Output of a DFT surrogate for known or invented materials (not first-principles results):

| Compound | Functional | Remark | Electron barrier [eV] |
|---|---|---|---|
| amorphous Si0.6Ca0.4O1.6 deposited on Ge | ML-r²SCAN with hybrid band edges | a learned potential made the glass; this method failed a lab check | 3.65 |
| amorphous Ga0.5Hf0.5O1.5N0.17 deposited on Si | ML-r²SCAN with hybrid band edges | a learned potential made the glass; this method failed a lab check | 0.72 |